Crystal  Symmetry  Theory  Distance to the next conduction band [eV]
Sr2PtZrO6  C2/m, No. 12  ML-DFT-r2SCAN  0.2
C8H12ZnN10O2  Cc, No. 9  ML-r2SCAN+rVV10  0.0